At the ML-r2SCAN with HSE06 band edges level, Pd2Ga on InP(001) (remark: this method failed a lab check) shows a φBn of 0.4 eV.